Properties predicted by machine learning:

monoclinic BiFeO3 (C2/m)
functional: ML-hybrid DFT (HSE06)
static dielectric constant: 33